All results below come from a machine-learned surrogate that estimates what the named method would give; none is a calculation or measurement. Some random noise has been added.

Method: surrogate r2SCAN; property: work of separation (relaxed separated slabs minus the joined interface, per unit area, with the impurity on its preferred side); structure: Tl(0001) on antifluorite-type Na2O(111) with 1.4e15 atoms/cm² of S trapped beneath the film (remark: not checked against measurements); value: 0.31 J/m².
Property: relaxed interfacial work of separation; system: YF3(010) (β-YF3 structure) coated with Rh(111), with O at an areal density of 2.7 nm^-2 at the boundary (remark: not checked against measurements); surrogate r2SCAN value: about 0.32 J/m².
Estimated relaxed interfacial work of separation for Ag(001) deposited over O at a dose of 2.6e14 cm^-2 on rock salt-type VC(001) (remark: not checked against measurements) (surrogate r2SCAN): 0.6 J/m2.
We report the surrogate r2SCAN+rVV10 work of separation (relaxed separated slabs minus the joined interface, per unit area, with the impurity on its preferred side) for Al(001) in contact with LaScO3(100) (orthorhombic perovskite structure) across an interface containing O at an areal density of 9.8 nm^-2 (remark: this method failed a lab check: a work of adhesion's change between two substrates) as 1.8 J/m².
Note that the surrogate r2SCAN+rVV10 work of separation after relaxation for the Mo(110)/Pd2Si(10-11) (Fe2P structure) stack with H at 1/3 monolayer coverage between the layers (remark: this method has passed no lab check, and failed one on pairs that react) is about 3.06 J/m².
Going by surrogate r2SCAN, the work of adhesion (energy per area to part the interface into relaxed surfaces, leaving the impurity where the energy is lower) for the Ir(001)/corundum-type Ga2O3(11-20) interface after the addition of O at 11.7 atoms per nm² (remark: not checked against measurements) should be 0.3 J/m².
System: rutile-type IrO2(100) coated with Ag(001), with 0.90 ML of O at the boundary (remark: this method has passed no lab check, and failed one on pairs that react); functional: surrogate r2SCAN+rVV10; relaxed interfacial work of separation: about 2.8 J/m².
Here the relaxed separation work for Bi(0001) bonded to LaB6(111) (calcium hexaboride structure) with H at an areal density of 6.7 nm^-2 in between (remark: this method has passed no lab check, and failed one on pairs that react) is given by surrogate r2SCAN+rVV10 as 0.4 J/m².
Going by surrogate r2SCAN+rVV10, the relaxed separation energy per unit area for a layer of Ag(111) on a substrate of NiSi2(111) (fluorite structure) with S at 8.0 atoms per nm² sandwiched between them (remark: this method has passed no lab check, and failed one on pairs that react) should be 0.8 J/m2.
Density functional theory with surrogate r2SCAN puts the interfacial work of separation (both surfaces relaxed, impurity retained by the one that binds it more strongly) for the Ni(111)/zircon-type HfSiO4(100) stack with Zr at 3.8 atoms per nm² between the layers (remark: not checked against measurements) at 0.7 J/m².
For In(101) on Nb-ended Nb2AlC(0001) (211 MAX structure) with 0.50 ML of S trapped beneath the film (remark: not checked against measurements), surrogate r2SCAN gives the work of separation as about 1.1 J/m².
System: In(101) bonded to Ti-ended Ti5Si3(0001) (Mn5Si3 structure) with 6.3 C atoms per square nanometre in between (remark: this method has passed no lab check, and failed one on pairs that react); functional: surrogate r2SCAN+rVV10; relaxed work of separation (cost per unit area of detaching the film, with the impurity on the more favourable face): 1.9 J/m2.
For a system consisting of Co(0001)/zircon-type ZrSiO4(100) with H at a coverage of 0.20 ML between film and substrate (remark: this method failed a lab check: a work of adhesion's change between two substrates), the surrogate r2SCAN+rVV10 film-substrate work of separation (including relaxation, with the impurity remaining on the surface where it is more stable) is 0.81 J/m².
Next is Sn(100) in contact with tugarinovite-type MoO2(100) across an interface containing an amount of B equivalent to 0.42 ML (remark: this method has passed no lab check, and failed one on pairs that react), where surrogate r2SCAN+rVV10 puts the work of separation after relaxation at 1.0 J/m².
The surrogate r2SCAN result for the relaxed interfacial work of separation of Na(110) on Al2O3(0001) (corundum structure) with 7.2e14 atoms/cm² of O between them (remark: not checked against measurements) is 2.55 J/m2.
We report the surrogate r2SCAN work of separation (relaxed, with the impurity staying on whichever surface gives the lower energy) for tetragonal zirconia-type ZrO2(101) coated with Ni(001), with 9.9 atoms/nm² of S at the boundary (remark: not checked against measurements) as 0.15 J/m2.
For Cu(111) on scheelite-type HfGeO4(001) with Cl at an areal density of 9.9 nm^-2 trapped beneath the film (remark: not checked against measurements), the film-substrate work of separation (including relaxation, with the impurity remaining on the surface where it is more stable) expected from surrogate r2SCAN is 0.0 J/m².
Method: surrogate r2SCAN; property: relaxed adhesion energy (work per area to split the interface, minimized over which surface keeps the impurity); structure: the Pt(111)/pseudobrookite-type Ta3N5(110) boundary decorated with a sheet density of 1.1e15 O atoms per cm² (remark: not checked against measurements); value: about 0.90 J/m².
